{"compound": "Hf1 Mn1 Zn2", "space_group": "P6₃mc, no. 186", "method": "ML-r²SCAN", "plasma frequency [eV]": 2.8}